Properties predicted by machine learning

With ML-HSE, we obtain for Se replacing As (Se_As) in Ba3As14 (barium arsenide) (P21/c) (remark: further charges may be stable) an E(0/1+) - E_VBM of 1.11 eV.
Calculations on interstitial H (H_i) in YSc2N3 (yttrium scandium nitride) (P-3m1) with ML-r2SCAN with HSE06 band edges (remark: further charges may be stable) yield an E(0/1+) - E_VBM of 0.90 eV.
With ML-r2SCAN with HSE06 band edges, we obtain for interstitial F in BaCaF4 (P4/mmm) (remark: further charges may be stable) an E(0/1+) - E_VBM of 0.65 eV.
Calculations on a Ca interstitial (Ca_i) in Ca2S3O8 (P-1) with ML-r2SCAN with HSE06 band edges (remark: further charges may be stable) yield an E(0/1+) - E_VBM of 3.07 eV.